* Sr16Sn3GeSb16 (P-43n), (110) surface: ML-r2SCAN+rVV10 ionization energy 3.43 eV
* CdCe₃Rb₃S₈ (R3̄m, rhombohedral), interstitial sulfur (Sᵢ) diffusion, path: the easiest: ML-r2SCAN+rVV10 on a learned potential's paths migration barrier 0.83 eV
* amorphous Sb66Ga6Te21S7: ML-r2SCAN+rVV10 (remark: a learned potential made the glass) density 5.86 g/cm³
* InBa₃Se₄Cl (I4/mcm, tetragonal), iron substituting for indium: ML-hybrid DFT (HSE06) (remark: further charges may be stable) transition level above valence band (+1/0) 0.11 eV
* Hg2GeSiS4 (I-42m), (201) surface: ML-DFT (r2SCAN) adsorption energy of F by r2SCAN -0.47 eV
* BL Mn₂SbTe₂: ML-r2SCAN+rVV10 (remark: this method failed a lab check) work of separation 0.441 J/m²
* Pd (111)–GeO₂ (0001) (quartz structure) interface: ML-r2SCAN+rVV10 with HSE06 band edges electron barrier 0.70 eV
* W₃O₂S₄ (P222₁, orthorhombic): ML-DFT (r2SCAN) formation energy -1.24 eV per atom
* InGaAs (81.25% In)/InAsP (93.75% P) interface, (001) orientation, at the in-plane lattice constant of GaP₀.₃₁₂₅Sb₀.₆₈₇₅: ML-HSE06 + SOC (remark: this method failed a lab check) electron barrier from the first layer into the second 0.42 eV
* Ba7In3N2 (Cmmm): ML-DFT (r2SCAN) formation energy -0.55 eV per atom
* FeTh₃(011) (Cmcm, orthorhombic): ML-DFT (r2SCAN) work function 3.23 eV
* Rh (111)–Si-terminated RuSi (111) (caesium chloride structure) interface: ML-r2SCAN+rVV10 (remark: this method failed a lab check) work of separation 4.14 J/m²
* Pd₃B (010) [Pnma]/NdRhO₃ (100) [Pnma] contact: ML-r2SCAN+rVV10 with HSE06 band edges (remark: this method failed a lab check; 4f levels left out) electron barrier 1.04 eV
* BiCuSbAs (P4/mmm, tetragonal): ML-DFT (r2SCAN) estimated band gap 0.00 eV
* amorphous 36ZnO·16.3Ga₂O₃·30.2HfO₂·17.4CaO: ML-r2SCAN+rVV10 (remark: a learned potential made the glass) density 6.23 g/cm³
* AlSb (001) contacted by ZrW₂: ML-DFT (r2SCAN) interface energy 0.70 J/m²